Estimated by a model fitted to DFT

According to ML-HSE06, As on O's site next to N on O's site in rutile SnO2 [P42/mnm] has a binding energy (positive if they attract) (between neutral defects) of 0.97 eV.